K2Hg2CdS4 (Pbcn) was studied in ML-r2SCAN+rVV10 (remark: without LO-TO splitting), where its top zone-centre optical mode equals 365 cm-1.